{"formula": "crystalline TaVN2 on amorphous ZrO2", "xc": "ML-DFT (r2SCAN)", "remark": "a learned potential made the glass", "unrelaxed work of separation [J/m²]": 2.52}